Estimates for ideal, clean interfaces

Q: What does ML-r²SCAN+rVV10 give for ZrGe (010) on top of PtSb (10-10)?
A: The interfacial work of separation is 1.7 J/m2.

Task: estimate the ML-r²SCAN+rVV10 result for YbIn (110) on top of ZnAl2Se4 (100) (remark: this method failed a lab check: work of separation).
Answer: interfacial work of separation 1.1 J/m2

Q: What does ML-r²SCAN+rVV10 give for PtTe2 (0001) on top of Zr5Si3 (0001)?
A: The interfacial work of separation is 2.1 J/m2.

Task: estimate the ML-r²SCAN+rVV10 result for Fm-3m Th(100) on Pnnm PtGe2(110).
Answer: interfacial work of separation 2.8 J/m2

Task: estimate the ML-r²SCAN+rVV10 result for Er (10-10) on top of KCl (100) (remark: this method failed a lab check: work of separation).
Answer: interfacial work of separation 0.3 J/m2

Q: What does ML-r²SCAN+rVV10 give for P63/mcm Ti5Si3(0001) on Fm-3m ZrO2(111) (remark: this method failed a lab check: work of separation)?
A: The interfacial work of separation is 1.8 J/m2.

Task: estimate the ML-r²SCAN+rVV10 result for In (101) on top of Ba3Nb2O8 (01-12) (remark: this method failed a lab check: work of separation).
Answer: interfacial work of separation 0.5 J/m2

Task: estimate the ML-r²SCAN+rVV10 result for TaC (100) on top of LaTe (100).
Answer: interfacial work of separation 1.4 J/m2

Task: estimate the ML-r²SCAN+rVV10 result for ZrMo2 (111) on top of Cr (111).
Answer: interfacial work of separation 4.5 J/m2

Task: estimate the ML-r²SCAN+rVV10 result for PtSb (10-10) on top of ScAl3N4 (010) [wurtzite (11-20)] (remark: this method failed a lab check: work of separation).
Answer: interfacial work of separation 1.1 J/m2

Task: estimate the ML-r²SCAN+rVV10 result for Y2C (10-14) on top of LuNiSb (110) (remark: this method failed a lab check: work of separation).
Answer: interfacial work of separation 1.8 J/m2

Task: estimate the ML-r²SCAN+rVV10 result for Sc (0001) on top of BeAl2O4 (100) (olivine structure) (remark: this method failed a lab check: a work of adhesion's change between two substrates).
Answer: interfacial work of separation 2.6 J/m2

Task: estimate the ML-r²SCAN+rVV10 result for BaMg2Sb2 (0001) on top of NaBr (100).
Answer: interfacial work of separation 0.4 J/m2

Q: What does ML-r²SCAN+rVV10 give for P4/mmm FePt(101) on Pmmn CrSBr(001) (remark: this method failed a lab check: work of separation)?
A: The interfacial work of separation is 0.3 J/m2.

Task: estimate the ML-r²SCAN+rVV10 result for P63/mmc PdTe(0001) on Ama2 Sr2GeSe4(010) (remark: this method failed a lab check: work of separation).
Answer: interfacial work of separation 0.8 J/m2

Task: estimate the ML-r²SCAN+rVV10 result for GdSb (100) on top of VP (10-10).
Answer: interfacial work of separation 1.8 J/m2

Q: What does ML-r²SCAN+rVV10 give for ScGe (111) on top of Mg3Sb2 (01-11) (remark: this method failed a lab check: work of separation)?
A: The interfacial work of separation is 0.8 J/m2.

Q: What does ML-r²SCAN+rVV10 give for P3121 Te(10-10) on Fm-3m Xe(110)?
A: The interfacial work of separation is 0.2 J/m2.

Task: estimate the ML-r²SCAN+rVV10 result for Fm-3m ThN(100) on P42/nmc ZrO2(101) (remark: this method failed a lab check: work of separation).
Answer: interfacial work of separation 1.5 J/m2

Q: What does ML-r²SCAN+rVV10 give for Pnnm Pd2B(101) on P63/mmc Re(10-11)?
A: The interfacial work of separation is 4.7 J/m2.

Q: What does ML-r²SCAN+rVV10 give for Lu (10-11) on top of Y5Si3 (10-10)?
A: The interfacial work of separation is 2.5 J/m2.

Task: estimate the ML-r²SCAN+rVV10 result for ZrGe (001) on top of Mg (0001).
Answer: interfacial work of separation 1.7 J/m2

Task: estimate the ML-r²SCAN+rVV10 result for Li (110) on top of VNi3 (101).
Answer: interfacial work of separation 2.7 J/m2

Q: What does ML-r²SCAN+rVV10 give for AgMg (110) on top of Na2O (110) (antifluorite structure) (remark: this method failed a lab check: a work of adhesion's change between two substrates)?
A: The interfacial work of separation is 1.1 J/m2.